crystalline V3YN4 on amorphous HfO2 was studied in ML-r²SCAN (remark: a learned potential made the glass; this method failed a lab check), where its effective gate work function φ_m,eff equals 3.74 eV.
Within ML-r²SCAN, Ta3Tl on amorphous ZrO2 (remark: a learned potential made the glass; this method failed a lab check) is found to have an effective gate work function φ_m,eff of 3.98 eV.